Surrogate-model predictions

With surrogate HSE06, we obtain for diffusion of Te-site S via Te vacancies in CdTe (net charge 0) a migration barrier of 1.65 eV.
Calculations on S migration by the interstitial mechanism in Cu2O (Pn-3m) (cuprite, charge 0) with ML-estimated HSE06 yield a migration barrier of 0.7 eV.
Calculations on migration of the S interstitial in tetragonal ZrO₂ (P4₂/nmc) (net charge 0) with surrogate r2SCAN yield a migration barrier of 0.92 eV.
With ML-predicted r2SCAN, we obtain for migration of the Co interstitial in zinc blende ZnS (F4̄3m) (singly positive) a migration barrier of 0.6 eV.
Calculations on Bi migration by the interstitial mechanism in GeO2 (P3121) (α-quartz, charge +5) with ML-estimated r2SCAN yield a migration barrier of 1.47 eV.
With ML-predicted HSE06, we obtain for migration of the Fe interstitial in zircon-type HfSiO₄ (I4₁/amd) (doubly positive) a migration barrier of 0.52 eV.
Calculations on diffusion of Ir-site As via Ir vacancies in Ir with surrogate r2SCAN yield a migration barrier of 2.03 eV.
With ML-predicted HSE06, we obtain for migration of the I interstitial in Si (singly positive) a migration barrier of 1.88 eV.
With ML-estimated r2SCAN, we obtain for Sn migration by the vacancy mechanism in SiC (P63mc) (4H, on C's site, paired with a vacancy of C, charge -1) a migration barrier of 4.97 eV.
With ML-r2SCAN, we obtain for migration of the Hf interstitial in ZnSe (net charge 0) a migration barrier of 1.32 eV.
With ML-r2SCAN, we obtain for Pd migration by the interstitial mechanism in YF3 (Pnma) (orthorhombic, charge 0) a migration barrier of 0.66 eV.
Calculations on migration of the Pd interstitial in garnet Y₃Al₅O₁₂ (Ia3̄d) (triply positive) with surrogate r2SCAN yield a migration barrier of 1.09 eV.
Calculations on migration of the Re interstitial in wurtzite BeO (P6₃mc) (singly positive) with surrogate r2SCAN yield a migration barrier of 2.01 eV.
Calculations on C migration by the interstitial mechanism in Ga2O3 (C2/m) (β-phase, charge +2) with ML-estimated r2SCAN yield a migration barrier of 1.25 eV.
With surrogate HSE06, we obtain for migration of the Ge interstitial in bulk 2H-WS₂ (P6₃/mmc) (singly positive) a migration barrier of 1.08 eV.
Calculations on diffusion of Zn-site W via Zn vacancies in ZnTe (singly negative) with estimated r2SCAN yield a migration barrier of 1.74 eV.